Predictions of a model fitted to DFT for known or invented materials (not calculations)

With ML-r2SCAN+rVV10, we obtain for BaPbOTe (Pnma) a hole mass of 0.8 m_e.
Calculations on Y4Si2PO8Cl (#11) with ML-r²SCAN yield an electronic permittivity of 4.2.
With ML-r2SCAN+rVV10, we obtain for the (10-13) NaAgS surface (#194) an ionization potential of 3.9 eV.
With ML-r²SCAN, we obtain for Li6Mg3Cd3As4P2 (#2) (temperature: 300) a mean lattice thermal conductivity with one isotope of each element at 300 K by the Boltzmann equation in r2SCAN of 1.3 W/(m K).
Calculations on Gd2ScV3S12 (Pm) with ML-HSE06 yield an estimated band gap of 1.3 eV.
With ML-HSE06, we obtain for YIn(BO3)2 (#148) an electronic permittivity of 3.2.
With ML-r²SCAN, we obtain for Pd5BiCl (#123) a shear modulus of 22 GPa.
With ML-r²SCAN, we obtain for amorphous Mo46Sc39Hf15 oxynitride with 47% N (remark: a learned potential made the glass) a static dielectric constant of 25.